Task: estimate the ML-r2SCAN result for tetragonal ZnGaAlSe4 (I-4).
Answer: vibrational free energy (200 K) 8.8 meV/atom

Q: What does ML-r²SCAN+U give for monoclinic Ba2MnSn2O8 (C2/m)?
A: The vibrational free energy (200 K) is 49.5 meV/atom.

Task: estimate the ML-r²SCAN+rVV10 result for rhombohedral CdIn4P4Se (R3m).
Answer: vibrational free energy (200 K) 8.7 meV/atom

Q: What does ML-r2SCAN give for HgSnAs2 (Cm)?
A: The vibrational free energy (200 K) is -15.1 meV/atom.

Q: What does ML-r2SCAN give for tetragonal LaPd2Si2 (I4/mmm)?
A: The vibrational free energy (200 K) is 8.6 meV/atom.

Q: What does ML-r2SCAN give for orthorhombic InRhO3 (Pnma)?
A: The vibrational free energy (200 K) is 55.6 meV/atom.

Task: estimate the ML-r²SCAN+rVV10 result for triclinic C8H10F3N3O3 (P-1).
Answer: vibrational free energy (200 K) 187.8 meV/atom

Task: estimate the ML-r²SCAN+rVV10 result for hexagonal AsTaS4 (P-6m2).
Answer: vibrational free energy (200 K) 22.7 meV/atom